Calculated results with some random noise added

corundum (Al2O3), nearest-neighbor pair of yttrium at an aluminum site and a titanium atom occupying an aluminum site | approximate HSE06 | charge-conserving binding energy for Ti_Al(-1) + Y_Al(0) → Ti_Al–Y_Al(-1): 0.5 eV
4H-SiC (P63mc), Cl on C's site next to interstitial O | approximate HSE06 | 0/-1 thermodynamic level below the CBM: 0.55 eV
cubic BN, substitutional S on the N site paired with a vacancy left by a missing N atom at nearest-neighbour distance | approximate HSE06 (remark: S_N–v_N can rearrange into a lower defect) | ε(+2/+1) referenced to the valence band edge: 3.42 eV
HfZrO4 (Pc), first-neighbour pair formed by one W atom in place of a host Hf atom and Ga at a site normally held by Hf, an ordered alloy | approximate HSE06 (remark: some electrons of Ga_Hf–W_Hf(-4) may be the host's own; some electrons of Ga_Hf–W_Hf(-7) may be the host's own; Ga_Hf–W_Hf(-7) may not be converged; the host may rearrange around Ga_Hf–W_Hf(-7); a level of Ga_Hf–W_Hf may be missing) | -4/-7 thermodynamic level (from VBM): 5.46 eV
alpha-quartz SiO2 (P3221), nearest-neighbor pair of a vacant O site and F at an O site | approximate HSE06 | binding energy of the complex formed via F_O(+1) + v_O(0) → F_O–v_O(+1): 0.41 eV
wurtzite ZnO, vacancy-mediated Li_Zn (V_Zn partner) with charge -3 | approximate r2SCAN (remark: The guest and the vacancy have formal charges of one sign, so they may repel, and be kept together only by the definition) | activation energy for migration (within the (0 0 1) plane): 1.17 eV
silicon, extra N atom between lattice sites adjacent to C on the Si sublattice | approximate HSE06 | binding energy in the neutral charge state: 0.78 eV
quartz-type GeO2, complex of the H interstitial and the H interstitial at nearest-neighbour separation | approximate HSE06 | stabilization energy of the pair in H_i(+1) + H_i(+1) → H_i–H_i(+2): -0.33 eV
monoclinic HfO2 (P21/c), Sr substituting for Hf next to one W atom in place of a host Hf atom | approximate HSE06 (remark: the host may rearrange around Sr_Hf(0)) | E_B (neutral): 4.95 eV
rock-salt MgO, Sc substituting for Mg next to an extra, interstitial H atom | approximate HSE06 | complex binding energy with E_F at the conduction band's bottom: 1.04 eV
ZnSe, Hf(i)^+2, zinc-blende | approximate HSE06 | kinetic barrier to long-range diffusion (in all three dimensions): 0.9 eV
wurtzite AlN (P63mc), Hf_Al substitution next to Sc substituting for Al | approximate HSE06 | ε(0/-1) referenced to the valence band edge: 4.74 eV
InP (F-43m), migration of interstitial Ti, zinc-blende, charge +2, unpaired electrons: 2 | approximate HSE06 | migration energy (in all three dimensions): 1.04 eV
monoclinic ZrO2, Sn_Zr + V_Zr complex, q = -4 | approximate HSE06 | migration enthalpy (along [0 0 1]): 2.6 eV
α-GaN, F atom occupying a N site next to a vacant Ga site | approximate HSE06 | binding energy with the Fermi level at the conduction band's bottom: 3.23 eV
β-Ga2O3, substitutional Zr on the Ga site next to one Al atom in place of a host Ga atom | approximate HSE06 | energy released by the reaction Al_Ga(0) + Zr_Ga(+1) → Al_Ga–Zr_Ga(+1): 0.15 eV